# Estimates from a network trained on simulations for known or invented materials

With ML-r2SCAN+D4, we obtain for monoclinic Na2ScAlS4 [No. 10] an estimated bandgap energy of 2.08 eV. Calculations on monoclinic Zr4Cu2Mo6N9 [No. 8] with ML-r²SCAN yield an ωp of 2.34 eV. With ML-r2SCAN+U, we obtain for tetragonal Fe5Cu5As4Au6O20 [No. 99] an ωp of 1.05 eV. Calculations on Ti12Ga3Al [P4/mmm] with ML-r²SCAN yield a room-temperature resistivity of 59 uOhm cm. With ML-r2SCAN with HSE06 band edges, we obtain for the interface between Yb3Si5 and AlGaN2(000-1) (remark: this method failed a lab check) an electron injection barrier of 1.81 eV. With ML-r²SCAN, we obtain for a neutral N vacancy (V(N)) in tetragonal Pd8AlSi7N16 [No. 82] (N-rich conditions) an E_f of 0.96 eV. Calculations on La0.5Bi0.5Ga0.5Y0.5O3/K0.5Na0.5SbO3 (substrate: BiInO3(001)) with an ML model of a dielectric-dependent hybrid with spin–orbit coupling (remark: this method failed a lab check) yield a conduction-band edge of K0.5Na0.5SbO3 above that of La0.5Bi0.5Ga0.5Y0.5O3 of -3.12 eV. With ML-r²SCAN, we obtain for amorphous Pd91Ga9 oxide (remark: a learned potential made the glass) a total dielectric constant (electronic + ionic) of 15.4. With ML-r²SCAN, we obtain for Lu2ScB3O9 [P-1] (temperature: 300) a mean κ_lat at room temperature with no phonon–isotope scattering (r2SCAN phonon BTE) of 5.7 W/m-K. Calculations on amorphous Si0.72La0.28O1.569N0.194 with ML-r2SCAN+rVV10 (remark: a learned potential made the glass) yield an elastic modulus (E) of 81 GPa. With ML-G0W0 with spin-orbit coupling, we obtain for Mo3S7 [P1] an estimated bandgap energy of 1.59 eV. With an ML model of the study of adsorption in HSE06 (starting from r2SCAN+rVV10's structures), we obtain for the (112) surface plane of tetragonal Al2SiS [No. 122] an adsorption energy E_ads of H at the HSE06 level of -0.35 eV.